# Values estimated by a neural network for real and hypothetical materials

CeFe3P12W (C2/m) by ML-DFT-r2SCAN => highest longitudinal phonon frequency at gamma 496 cm-1
hafnium bromide HfBr4 (P2/c) by ML-r2SCAN+rVV10 => highest longitudinal phonon frequency at gamma 252 cm-1
barium zinc rhenium oxide Ba4ZnRe2O12 (R-3m) by ML-r2SCAN+U => highest longitudinal phonon frequency at gamma 845 cm-1
Na2CrO4 (P321) by ML-DFT-r2SCAN => highest longitudinal phonon frequency at gamma 1000 cm-1